Estimates from a network trained on simulations for materials that may not exist (not calculations).

CuPd (110) coating on B-ended HfB$_2$ (0001) | ML-r²SCAN+rVV10 (remark: this method failed a lab check) | work of separation W$_{sep}$ 4.27 J/m^2